# Properties predicted by machine learning for possibly hypothetical materials (not first-principles results)

compound	symmetry	system	method	surface energy per unit area [J m-2]
ZrTi8Si3Se24	P1, No. 1	(1-10) surface plane	ML-r2SCAN+rVV10	0.36
TiFe2BeSi2	C2/m, No. 12	(11-2) surface plane	ML-DFT-r2SCAN	1.83
MgScAlTiO6	R3, No. 146	(10-17) surface plane	ML-DFT-r2SCAN	1.47
Mg3Te2S	P3m1, No. 156	(01-14) surface plane	ML-r2SCAN+rVV10	0.49
Fe5Rh4Ge	C2/m, No. 12	(001) surface plane	ML-DFT-r2SCAN	2.08
La2Ti4O11	C2/c, No. 15	(001) surface plane	ML-r2SCAN+rVV10	1.15
Cd5Hg10As4P2Cl12	P-1	(-111) surface	ML-r2SCAN+rVV10	0.35
SrY2O4	Fd-3m, No. 227	(110) surface plane	ML-DFT-r2SCAN	1.34
KNa2LaBr6	R3	(01-12) surface	ML-r2SCAN+rVV10	0.25
Ba12Tl4C3N	Pm-3m, No. 221	(210) surface plane	ML-DFT-r2SCAN	0.42
BiAtCl2	C2/m, No. 12	(100) surface plane	ML-r2SCAN+rVV10	0.12
Hf3Ti2Ir6	C2/m	(010) surface	ML-DFT-r2SCAN	2.31
Yb2Ni3Ir3Ru5	Cmm2, No. 35	(010) surface plane	ML-DFT-r2SCAN	2.09
Mg7Pt2Rh2	Imm2, No. 44	(112) surface plane	ML-DFT-r2SCAN	1.23
Sc2TiRu3N3	I4mm, No. 107	(001) surface plane	ML-DFT-r2SCAN	1.38
Rb3InSb2Te2Se4	P3m1, No. 156	(10-11) surface plane	ML-DFT-r2SCAN	0.21